These calculated values have been blurred a little, so none is exact.

Question: For a fluorine–vacancy defect pair (F_{O}–V_{O}) in hexagonal La2O3 (P-3m1), what is the pairing energy (isolated defects minus complex) for (F_{O}–V_{O})^{•} formed from F_{O}^{•} + V_{O}^{×} in approximate HSE? Answer: -0.30 eV.
In approximate r²SCAN, the pairing energy (isolated defects minus complex) for (Nb_{Hf}–V_{Hf})′′′′ formed from Nb_{Hf}^{×} + V_{Hf}′′′′ associated with a niobium–vacancy defect pair (Nb_{Hf}–V_{Hf}) in m-HfO2 (remark: Nb_Hf–v_Hf(-4) may not be converged; Nb_Hf–v_Hf can rearrange into a lower defect; v_Hf(-4) may not be converged) is about 0.3 eV.
In the approximate HSE description of a boron–carbon defect pair (B_{Al}–C_{N}) in 2H-AlN (remark: B_Al–C_N(+5) has rearranged away from the named sites; B_Al–C_N(+5) may not be converged; C_N(+5) may not be converged), the pairing energy (isolated defects minus complex) for E_F at the VBM is about 3.1 eV.
In the approximate PBE0 description of a fluorine–hafnium defect pair (F_{O}–Hf_{Al}) in alpha-Al2O3, the pairing energy (isolated defects minus complex) for (F_{O}–Hf_{Al})^{•} formed from F_{O}^{•} + Hf_{Al}^{×} is about 0.06 eV.
In the approximate HSE description of Sr on Hf's site next to interstitial F in monoclinic HfO2 (P21/c) (remark: Sr_Hf–F_i(0) can rearrange into a lower defect; the host may rearrange around Sr_Hf–F_i(0); Sr_Hf–F_i can rearrange into a lower defect; the host may rearrange around Sr_Hf(+2); F_i(+1) can rearrange into a lower defect; F_i can rearrange into a lower defect), the pairing energy (isolated defects minus complex) for Fermi level at the host's own trapped hole's level is about 0.58 eV.
The approximate HSE pairing energy (isolated defects minus complex) for (B_{C}–Si_{C})′ formed from B_{C}′ + Si_{C}^{×} for a boron–silicon defect pair (B_{C}–Si_{C}) in 4H-SiC is 0.12 eV.
